Pb15MnO4F24 (Cm, No. 8) by ML-PBE0 → formation energy -2.20 eV/atom
Al0.375Ga0.625As0.9375P0.0625/In0.3125Al0.6875P on GaAs(001) by ML-HSE06 + spin-orbit coupling (remark: this method failed a lab check) → VBM of Al0.375Ga0.625As0.9375P0.0625 relative to In0.3125Al0.6875P 0.59 eV
La2Ir5AlB2 (P4/mbm, No. 127), (201) surface plane by ML-r2SCAN → surface energy 1.54 J m⁻²
BaCaPr3I3F10 (Cmc21), (111) surface, from the bulk band edges by ML-r2SCAN (remark: 4f levels left out) → ionization energy 5.92 eV
Ba3Ca17Zn12Ga12Ag2 (P4/mmm, No. 123) by ML-r2SCAN → bulk modulus 39.9 GPa
Sr2CO3Cl (P21/m, No. 11) by ML-r²SCAN+U → effective mass of electrons 1.99 m_0
MgSiO3 (Pmma) by ML-r²SCAN+U+rVV10 → shear modulus 56 GPa
non-crystalline SiMgAlOx (Si:Mg:Al = 65:26:9) by an ML model of a learned potential → mass density ρ_m 2.41 g/cm3
LaAlO3(10−10)/La(111) interface by ML-r²SCAN+rVV10 (remark: this method failed a lab check) → ideal work of separation (W_sep) 1.55 J m⁻²
Li4ZnSeO7 (Cc) by ML-r2SCAN → total (electronic + ionic) dielectric constant 7.1
LaBiSe (P21/m, No. 11) by ML-r2SCAN → shear modulus 33.4 GPa
amorphous Ta56Y44 oxide by ML-r2SCAN (remark: a learned potential made the glass) → total dielectric constant (electronic + ionic) 19.2
Ca14Al3B4C18 (Cmcm, No. 63), (130) surface plane by ML-r2SCAN → E_vac − E_F 2.80 eV
Pd(PoO3)2 (P21/c) by ML-r2SCAN → high-frequency dielectric constant ε_∞ 7.41
CaPb2S3 (C2/m, No. 12), neutral sulfur vacancy, S-rich by ML-r²SCAN+rVV10 → E_f 3.20 eV
Bi2SeS2 (P321), Re on Bi's site, in the growth that favours it most by ML-r²SCAN with HSE06 band edges (remark: further charges may be stable) → defect formation energy E^f for a mid-gap Fermi level 1.50 eV
amorphous SiO2/HfO2 stack with an oxide layer whose cations are 75% lithium and 25% bismuth by ML-r2SCAN (remark: a learned potential made the glass; this method failed a lab check; the HfO2 is largely crystalline) → ΔVt -1.014 V
RhSc2ZrTe2 (P4/mmm) by ML-r2SCAN → shear modulus 36.1 GPa
aluminium fluoride (R-3c, No. 167), sulfur replacing fluorine, in the growth that favours it most by ML-r²SCAN with HSE06 band edges (remark: further charges may be stable) → defect formation energy E^f for a mid-gap Fermi level 3.06 eV
Gd5Ag3 (I4/mcm, No. 140), (114) surface plane by ML-r2SCAN → E_vac − E_F 3.20 eV
orthorhombic SnS(100) covered by rhombohedral Sr2NBr(10-14) by ML-r²SCAN+rVV10 with HSE06 band edges → VBM of Sr2NBr relative to SnS -0.55 eV
Tl5S2I (I4/mcm, No. 140), (114) surface plane by ML-r²SCAN+rVV10 → surface energy 0.32 J m⁻²
bilayer NbCrSe5 by ML-r²SCAN+rVV10 (remark: this method failed a lab check) → interfacial work of separation 0.411 J m⁻²
Ba3ZnO4 (I-43d, No. 220) by ML-r2SCAN → formation energy -2.40 eV/atom
amorphous In50Sn41Hf9 oxide by ML-r²SCAN+rVV10 (remark: a learned potential made the glass) → formation energy relative to the pure elements -1.96 eV/atom
rhombohedral KNdTe2(0001) grown on cubic GaAs(111)B, coincidence cell 2 by ML-r²SCAN+rVV10 (remark: this method failed a lab check) → separation work 0.60 J m⁻²
Ir(100)/ML antimonene junction by ML-r²SCAN+rVV10 → unrelaxed work of separation W_sep 2.55 J m⁻²
δ-NbN(100)/orthorhombic GeAsSe(001) by ML-r²SCAN+rVV10 with HSE06 band edges (remark: this method failed a lab check) → n-type Schottky barrier 0.75 eV
monoclinic Li3TaO4(001) grown on orthorhombic Au2O3(110) by ML-r²SCAN+rVV10 (remark: this method failed a lab check) → separation work 1.81 J m⁻²
rhombohedral RbLaO2(0001) grown on cubic SiGe(110), coincidence cell 2 by ML-r²SCAN+rVV10 (remark: this method failed a lab check) → separation work 0.40 J m⁻²
LaY7Sb8S24 (R3m, No. 160), single Sb ↔ Y site swap, charge: 0 by ML-r²SCAN+rVV10 → formation energy of a close antisite pair -0.18 eV
non-crystalline ZnHfSnOx (Zn:Hf:Sn = 62:24:14) by ML-r2SCAN (remark: a learned potential made the glass) → total dielectric constant (electronic + ionic) 15.5